The following values are all machine-learning estimates of the named functional's results, rather than calculations or measurements. Some random noise has been added.

Estimated segregation energy per dopant atom for an extra Ag atom between lattice sites at the Si(111) face beneath a layer of La (remark: an idealized interface) (surrogate r²SCAN): -3.2 eV.
Entry for substitutional Sn at the a-In0.9P0.1O1.6/Si(001) interface (remark: an idealized interface; a learned potential made the glass): surrogate r²SCAN interfacial segregation energy (energy at the preferred interface site, taking the semiconductor interior as zero) = -0.3 eV.
Note on substitutional Sb at the Pt3Si (cementite type)/SiGe(110) interface (remark: an idealized interface): interfacial segregation energy (energy at the preferred interface site, taking the semiconductor interior as zero) with surrogate r²SCAN is -1.00 eV.
What does surrogate r²SCAN give for the interface segregation energy (referenced to the dopant inside the semiconductor, negative if the best interface site attracts it) of an extra Cu atom between lattice sites sitting between the CaGe (CrB type) film and the Si(001) surface (remark: an idealized interface)? about -1.02 eV.
The bulk-to-interface transfer energy (dopant energy at the best interface site minus that in the semiconductor) that surrogate r²SCAN assigns to interstitial F at the junction of Bi (arsenic type) and SiGe(001) (remark: an idealized interface) is about -0.8 eV.
The surrogate r²SCAN number for the interface segregation energy of an interface between Nb5Si3 (relaxed from COD 1528784) and SiGe(001) containing one Pt atom in an interstitial position (remark: an idealized interface) is about -1.8 eV.
In the case of the Hf4CuSi4 (relaxed from COD 7213544)/Si(001) interface with the Ti interstitial (remark: an idealized interface), the energy of segregation (dopant at the optimal interface site minus dopant in the semiconductor) from surrogate r²SCAN is -2.2 eV.
At the surrogate r²SCAN level, the dopant segregation energy (positive if the dopant prefers the semiconductor interior to every interface site) for the Zn interstitial in the interfacial region of a-Y2O3/SiGe(001) (remark: an idealized interface; a learned potential made the glass) is about -1.74 eV.
Entry for a single Nb interstitial at the junction of a-Al0.5Ca0.5O0.91N0.23 and Si3Ge(001) (remark: an idealized interface; a learned potential made the glass): surrogate r²SCAN dopant segregation energy (best interface site relative to the semiconductor interior, negative if the interface is preferred) = 0.0 eV.
Here the best-site segregation energy (interface minus semiconductor interior) for one H atom in an interstitial position at the junction of Zr3Cu4Si2 and Si(110) (remark: an idealized interface) is given by surrogate r²SCAN as -1.55 eV.
The surrogate r²SCAN value of the segregation energy (energy change on moving the dopant from inside the semiconductor to its most stable interface site) for an interface between RuO2 (rutile type) and SiGe(110) containing a substitutional Bi atom (remark: an idealized interface) is -0.8 eV.
The value we adopt for the surrogate r²SCAN interfacial dopant segregation energy of an extra Ru atom between lattice sites placed at the a-Ta0.7La0.3O2.2-on-Si(001) interface (remark: an idealized interface; a learned potential made the glass) is about -0.5 eV.
In the surrogate r²SCAN description of an extra vanadium atom between lattice sites at the interface that Si(110) forms with MoNi3 (relaxed from COD 1522820) (remark: an idealized interface), the segregation energy (minimum dopant energy over interface sites minus its energy within the semiconductor) is -2.29 eV.
What does surrogate r²SCAN give for the segregation energy per atom (most stable interface position minus a position inside the semiconductor) of one Zn atom in place of a host Si atom at the buried interface of RhGe-covered Si(001) (remark: an idealized interface)? -2.1 eV.
We consider the Au/Si(001) interface with the F_i defect (remark: an idealized interface), for which the surrogate r²SCAN interfacial dopant segregation energy is -0.8 eV.
For the segregation energy (dopant energy at the best interface site minus that inside the semiconductor) of an interstitial Mn atom at the boundary between Si(111) and a film of Ni2B (remark: an idealized interface), surrogate r²SCAN yields about -1.84 eV.
In surrogate r²SCAN, the dopant segregation energy (positive if the dopant prefers the semiconductor interior to every interface site) associated with a single N interstitial at the plane of contact between VP4 and SiGe(001) (remark: an idealized interface) is -1.39 eV.
